Surrogate-model predictions

Q: What does ML-r2SCAN+rVV10 give for C2/m TiO(001) on Fm-3m Au(100)?
A: The work of separation is 2.35 J/m2.

Task: estimate the ML-r2SCAN+rVV10 result for the Ni3N(0001) [P6322]/VIr3(100) [Pm-3m] interface.
Answer: work of separation 5.61 J/m2